Approximate values: calculated results with some random noise added.

The table lists the approximate DFT-r2SCAN energy relative to the main interface site (in place of Ge, in the third atomic layer of Si0.75Ge0.25) for S in place of Ge or Si at the interface of Si on Si0.75Ge0.25(001) (1.66×10¹⁴ per cm²) (remark: the alloy is an ordered stand-in) as 0.0 eV.
Within approximate HSE06+SOC, the hole barrier from the first layer into the second for ZnS0.125Se0.375Te0.5/indium phosphide, pseudomorphic on InP(110) comes to about 0.01 eV.
Estimated migration barrier (along [0 0 1]) for P diffusing interstitially in Si3N4 (No. 176, β-phase, 1- charge state) (approximate DFT-r2SCAN): 0.79 eV.
System: PtSTe/tungsten diselenide bilayer; functional: approximate r2SCAN+rVV10 with HSE06 band edges; electron barrier from the lower sheet into the upper: about -0.08 eV.
This section concerns the Ga-Cl pair (GaZn–ClO) in ZnO, whose lowest energy found relative to the nearest pair (charge +2, 4.57 Å apart) in approximate DFT-r2SCAN is about -0.43 eV.
